Estimates, from a fitted model

# ML-estimated thermal conductivity [W/(m K)]; ML-estimated formation enthalpy [eV per atom]; ML-estimated volume per atom [Å³]; ML-estimated fusion temperature [kelvins]
CaGeN2 (space group Pna21) = 12.4 -0.84 13.36 1800
FGePd7Se5 = 2.53 -0.44 17.60 1100
Mg0.9Sr0.1F2 (space group P42/mnm) = 7.8 -3.93 11.47 1400
AsSeCl = 1.42 -0.42 26.1 490
Ag2TiH6 = 10.8 0.01 8.60 720
CuCr0.84Sn1.16S4 = 1.25 -0.63 19.11 1200
AlMg2NbO6 = 3.73 -3.14 10.11 2000
Zr0.79Ti0.21CoSb = 11.6 -0.76 18.25 1900
YPdSb0.12Ga0.88 (space group F-43m) = 11.6 -0.94 19.81 1500
Cr3O12P2 = 5.3 -2.08 11.96 960
AlHgLaSe4 = 0.58 -1.28 26.9 1300
BaGe4 = 6.8 -0.35 24.0 970
LaMoO8Re = 1.78 -2.30 15.57 1200
BaCaO4Zr = 2.48 -3.55 15.21 2400
Br16Os7 = 3.09 -0.26 25.9 750
H3LiMn2O = 3.92 -0.79 9.24 1000